These calculated values have been blurred a little, so none is exact

1. monoclinic hafnium oxide, In–Sr complex (InHf–SrHf): approximate HSE06 hybrid DFT (remark: the host may rearrange around In_Hf–Sr_Hf(+2); the host may rearrange around Sr_Hf(+2)) binding energy (positive if bound) for (In_Hf–Sr_Hf) (q = +2) formed from In_Hf (q = 0) + Sr_Hf (q = +2) -0.12 eV
2. HZO (HfZrO₄) (Pc, no. 7), La–Sr complex (LaZr–SrHf), alloy in an ordered configuration: approximate HSE06 hybrid DFT binding energy (positive if bound) for (La_Zr–Sr_Hf) (q = -1) formed from La_Zr (q = -1) + Sr_Hf (q = 0) 0.38 eV
3. 4H-SiC (P63mc), vanadium (V, which isn't a vacancy) on Si's site next to a vacancy of Si: approximate HSE06 hybrid DFT (remark: vanadium_Si–v_Si can rearrange into a lower defect; v_Si can rearrange into a lower defect) binding energy (positive if bound) for (vanadium_Si–V_Si) (q = -2) formed from vanadium_Si (q = -1) + V_Si (q = -1) 0.59 eV